Estimates, from a fitted model

# ML-estimated formation enthalpy [eV/atom]; ML-estimated atomic volume [Å³ per atom]; ML-estimated Debye temperature θ_D [K]
TbFO | -4.21 13.45 405
K3S2 | -1.20 30.1 241
POF3 | -2.68 14.65 240
Tm₂SiO₄(CO₃) | -3.16 11.25 463
Na6GdNb2ClO9 | -2.62 14.84 386
DyOF [R-3m] | -4.22 13.13 406
IrI₃ (iridium(III) iodide) | -0.22 32.2 127
KO17P5Ti2 | -2.69 13.50 494
Sc₂BiF₉ | -3.55 14.56 349
Eu₂Pb₂O₇ | -2.19 14.12 351
Fe(SbSe2)2 | -0.30 24.8 176
PrH | -0.57 19.10 270
Ga₄Sn₃ | -0.03 24.0 237
K₂Cr₃Sc₃O₁₃ | -2.67 14.16 394
Ti₂CoPt | -0.65 14.50 294
RhBr3 | -0.59 25.5 164
CsPtF₅ | -2.03 17.25 172
EuI₃ (europium(III) iodide) | -1.50 39.8 116
HoW₂ | 0.00 19.60 265
TlRb₃S₂ | -1.02 35.4 135
Rb₃HPtS₂O₆F₂ | -1.73 17.16 207
IF (iodine monofluoride) | -0.87 25.2 138
LaAl₀.₆₂Ni₄.₃₈ | -0.36 14.71 364
Sr₅Y₃ | 0.01 45.9 165
Co₀.₁Be₀.₉O | -2.85 7.75 990
GdAl | -0.48 24.3 284
Y₃SbS₇ | -1.71 22.4 303
AgPb₂F₅ | -2.01 16.14 194
ZrAgSN | -1.16 16.32 304
AsHg | 0.02 24.3 148
Fe3Rh7 | -0.07 13.42 430
CuPtS2 [Pmna] | -0.35 17.71 255